Surrogate-model predictions

{"compound": "MgB-terminated MgB2 (10−14) (aluminium diboride structure) with a Ca (001) overlayer", "method": "ML-estimated r2SCAN+rVV10", "remark": "this method has passed no lab check, and failed one on pairs that react", "work of separation [J/m²]": 1.87}
{"compound": "P21 HfZrO4(001) [ferroelectric hafnia (100)] on Pca21 HfO2(110)", "method": "ML-estimated r2SCAN+rVV10", "work of separation [J/m²]": 2.37}
{"compound": "rhombohedral Al2O3 (0001)/SrAl4O7 (110) interface", "method": "ML-estimated r2SCAN+rVV10", "work of separation [J/m²]": 2.36}
{"compound": "Pnma Ir2Si(001) on P6/mmm ThNi2(10-11)", "method": "ML-estimated r2SCAN+rVV10", "work of separation [J/m²]": 4.09}
{"compound": "Pna21 CdP2(010) on P-1 HfZrO4(001) [baddeleyite (001)]", "method": "ML-estimated r2SCAN+rVV10", "work of separation [J/m²]": 0.59}
{"compound": "TaAs (103)/TmIn3 (100) interface", "method": "ML-estimated r2SCAN+rVV10", "work of separation [J/m²]": 1.8}
{"compound": "Ge2ON2 (100)/BeAl2O4 (101) interface", "method": "ML-estimated r2SCAN+rVV10", "work of separation [J/m²]": 2.92}
{"compound": "Ta3B2 (100)/MgBe2N2 (0001) interface", "method": "ML-estimated r2SCAN+rVV10", "remark": "this method failed a lab check: work of separation", "work of separation [J/m²]": 1.48}
{"compound": "NbAs (101)/ZnAl2Te4 (100) interface", "method": "ML-estimated r2SCAN+rVV10", "remark": "this method failed a lab check: work of separation", "work of separation [J/m²]": 1.39}
{"compound": "Sm (0001)/MnPS3 (001) interface", "method": "ML-estimated r2SCAN+rVV10", "remark": "this method failed a lab check: work of separation", "work of separation [J/m²]": 2.07}
{"compound": "Ag (100)/Rh2P (111) interface", "method": "ML-estimated r2SCAN+rVV10", "work of separation [J/m²]": 2.19}
{"compound": "V2C (110)/CdAs2O6 (10-10) interface", "method": "ML-estimated r2SCAN+rVV10", "remark": "this method failed a lab check: work of separation", "work of separation [J/m²]": 4.68}
{"compound": "Au (110)/AlGaAs2 (001) [zincblende (100)] interface", "method": "ML-estimated r2SCAN+rVV10", "remark": "this method failed a lab check: work of separation", "work of separation [J/m²]": 1.5}
{"compound": "MoP2 (010)/Ba2Bi2O5 (100) interface", "method": "ML-estimated r2SCAN+rVV10", "remark": "this method failed a lab check: work of separation", "work of separation [J/m²]": 0.94}
{"compound": "P63/mmc Pt2Si3(10-10) on Pm-3m YPd3(100)", "method": "ML-estimated r2SCAN+rVV10", "work of separation [J/m²]": 3.37}
{"compound": "P63/mmc Zn(0001) on P6/mmm YCu5(0001)", "method": "ML-estimated r2SCAN+rVV10", "work of separation [J/m²]": 2.77}